Surrogate-model predictions

formula & space group & case & method & binding energy associated with Sr_Sn(-2) + Na_i(+1) → Sr_Sn–Na_i(-1) [eV] \\
\hline
rutile SnO2 & P42/mnm & Sr substituting for Sn in the first coordination shell of interstitial Na & ML-estimated HSE06 & 1.11 \\